Rough figures, taken from calculations and perturbed at random.

If approximate HSE06 is used for interfacial As-site O in the Al0.5Ga0.5As/GaAs(001) heterostructure (1.56 × 10¹⁴ atoms per square centimeter), the resulting partition energy E_part (in Al0.5Ga0.5As − in GaAs) is about -1.26 eV.
With exchange and correlation described by approximate r²SCAN, the partition energy E_part (in In0.5Al0.5P − in In0.5Ga0.5P) for interfacial P-site Bi in the In0.5Al0.5P/In0.5Ga0.5P(001) heterostructure (1.55 × 10¹⁴ atoms per square centimeter) is about 0.22 eV.
Within the approximate HSE06 approximation, the partition energy E_part (in In0.5Al0.5As − in In0.5Ga0.5As) for an interstitial fluorine atom at the interface of In0.5Al0.5As grown on (001)-oriented In0.5Ga0.5As (1.44 × 10¹⁴ atoms per square centimeter) takes the value about -0.72 eV.
With approximate HSE06, the partition energy E_part (in Al0.5Ga0.5As − in GaAs) for a substitutional Cd impurity (Al or Ga site) at the Al0.5Ga0.5As/GaAs(001) interface (1.56 × 10¹⁴ atoms per square centimeter) is about 0.07 eV.
Result for Ga in place of Al or In at the interface of In0.5Al0.5As on InP(001) (1.43×10¹⁴ per cm²), approximate r²SCAN level, partition energy E_part (in In0.5Al0.5As − in InP): about 0.1 eV.
The entry for As substituting for Ge or Si at the interface of Ge grown on Si0.25Ge0.75(001) (1.59 × 10¹⁴ atoms per square centimeter) (remark: the alloy is an ordered stand-in) records the approximate HSE06 E(solute in Ge) − E(solute in Si0.25Ge0.75) as about 0.04 eV.
